Estimates, from a fitted model

The ML-estimated energy gap of Al0.28Fe0.72N is roughly 1.1 eV.

Moreover, Mn0.44Zn0.56Te has an ML-estimated band gap of 1.7 eV.

The room-temperature ML-estimated band gap of Cd6Rb3Sb5 comes to 0.26 eV.

Note that the room-temperature ML-estimated E_g of Bi0.78Sb1.22Te1.857S1.142 is 0.43 electron-volts.

Properties of Ba2Ge0.05Ti0.95Si2O8
ML-estimated band-gap energy: 5.1 eV

We note that Mo0.26W0.74Se0.4S1.6 has an ML-estimated energy gap of 1.83 eV.

<!-- Cl22Cs6GaLiMo3 ML-estimated forbidden gap: 1.91 eV -->

# ML-estimated fundamental band gap of Ta0.05GaN0.95 (P63mc): 3.15 eV